Neural-network predictions (not calculations).

| compound | space group | functional | elastic constant (C66) [GPa] |
|---|---|---|---|
| HfZr₄CrSi₄ | P4/m, no. 83 | ML-r2SCAN | 97.0 |
| Pd₂CoSe₆ | C2/m, no. 12 | ML-r²SCAN+rVV10 | 14.1 |
| Tb₄Hf₃O₁₂ | P1̄, no. 2 | ML-r2SCAN | 92.1 |
| Ga₃PtO | Cmcm, no. 63 | ML-r2SCAN | 47.4 |
| TiAgZnAl | Pmmm, no. 47 | ML-r2SCAN | 79.3 |
| Sr₂RhCu₃Ge₄ | P4̄m2, no. 115 | ML-r2SCAN | 27.1 |
| PLa₃Rh₄O₁₂ | Pm, no. 6 | ML-r2SCAN | 65.2 |
| Ba₂SnSe₃F₂ | P1̄, no. 2 | ML-r2SCAN | 22.0 |
| Sc₃Pt₂Ni₄ | C2/m, no. 12 | ML-r2SCAN | 65.5 |
| CeMnIn₈Co₅ | C2/m, no. 12 | ML-r2SCAN | 46.6 |
| CaMgRhIn₃ | Pmma, no. 51 | ML-r2SCAN | 47.8 |
| Ca₅Zn₂Cu₃Ni₅ | C2/m, no. 12 | ML-r2SCAN | 32.2 |
| Y₂CuIr₃Ga₄ | P4̄m2, no. 115 | ML-r2SCAN | 29.3 |
| Y₅Ga₂Al | I4/mcm, no. 140 | ML-r2SCAN | 38.4 |
| CrRuRhPt | Pmmm, no. 47 | ML-r2SCAN | 188.4 |
| Cu2CdGeTe2Se2 | C2 | ML-r2SCAN | 30.3 |
| TaNb₃V₄O₂₀ | Pm, no. 6 | ML-r²SCAN+rVV10 | 49.4 |
| Sr₂Ga₅Ge₃Rh | Cmmm, no. 65 | ML-r2SCAN | 29.3 |
| Hf3VRh2 | P4/mmm | ML-r2SCAN | 71.7 |
| Nd₃Ge₂O₈Cl | C2/c, no. 15 | ML-r2SCAN | 43.5 |
| Ac3Mg3Ga6Mo3N3O20 | P1 | ML-r2SCAN | 73.2 |
| C24H22Li2O12As4 | P-1 | ML-r²SCAN+rVV10 | 9.1 |
| Co₂PdTe₃ | P2₁/m, no. 11 | ML-r2SCAN | 21.6 |
| FrCu₃TiSe₄ | P2₁/m, no. 11 | ML-r²SCAN+rVV10 | 14.7 |
| MnIrGa | Pnma | ML-r2SCAN | 82.6 |
| LaPd₅P₂ | Immm, no. 71 | ML-r2SCAN | 32.1 |
| Ca₈Zn₄In₃Ga₁₂FeAu₁₂ | P1, no. 1 | ML-r2SCAN | 29.1 |
| YHf₄N₆ | Cmcm, no. 63 | ML-r2SCAN | 162.1 |
| V3PSe2 | I4/mmm | ML-r²SCAN+rVV10 | 78.3 |
| Na₂P₂S₆ | P2₁/m, no. 11 | ML-r2SCAN | 4.3 |
| Ca₂In₃Ga₉Si₃Pd₃ | Cmm2, no. 35 | ML-r2SCAN | 33.9 |
| Zr₅VSi₄ | P4/mmm, no. 123 | ML-r2SCAN | 111.1 |